amorphous 52.6SrO-44.3HfO2-3.1Ta2O5 (mol%) by ML-r2SCAN+rVV10 (remark: a learned potential made the glass) → E-modulus 81 GPa
a-Ga0.6Al0.4O1.5 in contact with 4H-SiC by ML-r2SCAN with hybrid band edges (remark: a learned potential made the glass; this method failed a lab check) → conduction band lineup (insulator measured from the semiconductor) -0.46 eV
VTe2/ML BiOBr junction by ML-r2SCAN+rVV10 with HSE06 band edges (remark: this method failed a lab check) → n-type SBH -0.01 eV
NaFe3O5 (Pna21) by ML-HSE06 → ion-clamped dielectric constant 4.30
RbClO (I4/mmm), (103) face, from the bulk band edges by ML-r2SCAN+rVV10 → IP 5.32 eV
Ge/In0.5625Al0.4375As0.4375P0.5625 on GaP(110) by ML-HSE06+SOC (remark: this method failed a lab check) → conduction band lineup (second layer measured from the first layer) -0.09 eV
amorphous In63Zn25Mg9Ni3 oxide by ML-r2SCAN (remark: a learned potential made the glass) → static relative permittivity 14.9
HfSn on c-BN(001) by ML-r2SCAN → areal energy density of the interface 2.41 J/m^2
a-Al2O3/SbPb interface by ML-r2SCAN (remark: a learned potential made the glass; this method failed a lab check) → effective work function 4.23 eV
Zn (10-10)/ML WSSe (Se side down) junction by ML-r2SCAN+rVV10 with HSE06 band edges (remark: this method failed a lab check) → n-type SBH 1.03 eV
K2Pt3Se4 (Fmmm) by ML-r2SCAN+rVV10 → heat of formation -0.75 eV atom⁻¹
Y(OH)2F (P21/m), (10-1) face, from the bulk band edges by ML-HSE06 → IP 7.31 eV
KY(CO3)2 (C2/c) by ML-r2SCAN and HSE06 → ion-clamped dielectric constant 2.55
bct In (101) on orthorhombic ZnGeN2 (100) by ML-r2SCAN+rVV10 (remark: this method failed a lab check) → ideal work of separation 1.55 J/m^2
ZnTe/InxAl1−xAs (x = 0.9375) heterojunction grown on GaAs(001) by ML-HSE06+SOC (remark: this method failed a lab check) → conduction band lineup (second layer measured from the first layer) -1.15 eV
amorphous 54.4Li2O-21.1Ga2O3-24.6MgO (mol%) by ML-r2SCAN+rVV10 (remark: a learned potential made the glass) → formation energy E_f -2.25 eV atom⁻¹
Sc3GeN (Cmcm) by ML-r2SCAN → electron-phonon resistivity at 300 K 41.8 uOhm cm
amorphous Si70Zr23Ba7 oxynitride with 23% N by ML-r2SCAN+rVV10 (remark: a learned potential made the glass) → E-modulus 95 GPa
amorphous 75.4Ta2O5-17.5HfO2-7BaO (mol%) by ML-r2SCAN+rVV10 (remark: a learned potential made the glass) → formation energy E_f -3.11 eV atom⁻¹
BaNb6O16 (Pnma) by ML-r2SCANh → total (electronic + ionic) dielectric constant 59.9
Fr2RuO2F4 (C2/m) by ML-r2SCAN → heat of formation -2.14 eV atom⁻¹
Cu, dilute Y solute by ML-r2SCAN → heat of solution with respect to the pure elemental solute 1.07 eV
C18H24N6ZnS4 (C2) by ML-HSE06 → estimated band-gap energy 4.04 eV
As (0001)/ML Bi2Te3 junction by ML-r2SCAN+rVV10 with HSE06 band edges (remark: this method failed a lab check) → n-type SBH -0.57 eV